Surrogate-model predictions

cubic magnesia [Fm-3m], pair made of sulfur replacing oxygen and titanium replacing magnesium (SO–TiMg) by ML-predicted HSE (remark: shallow levels aren't counted) -> transition level ε(2+/+) measured from the VBM 3.13 eV
cubic indium(III) oxide, indium divacancy (VIn–VIn) by ML-predicted HSE (remark: shallow levels aren't counted) -> transition level ε(0/-) measured from the VBM 1.97 eV